## Ba2LiAl4Ge3 [P-4m2]
ML-r²SCAN results
ħω_p: 3.82 eV

## Be$_{2}$Cd$_{5}$TeO$_{10}$ [#1]
ML-r²SCAN results
ε$_{∞}$: 4.31